Estimates for ideal, clean interfaces

At the ML-estimated r2SCAN+rVV10 level, the cubic YIr₂(111)/cubic SrTiO₃(100) interface (remark: this method failed a lab check: work of separation) shows a work of separation per unit area of 2.25 J/m².
At the ML-estimated r2SCAN+rVV10 level, the hexagonal Mg(101̄0)/monoclinic Co₂Al₉(101) interface shows a work of separation per unit area of 2.18 J/m².